BaGe2Re2Y (#99) by ML-r2SCAN -> shear modulus μ 35.9 GPa
As12Ru19Zr5 (#189) by ML-r2SCAN -> shear modulus μ 89 GPa
AlHf4N3 (#187) by ML-r2SCAN+rVV10 -> shear modulus μ 144 GPa
Co14MnSi (#65) by ML-r2SCAN -> shear modulus μ 90 GPa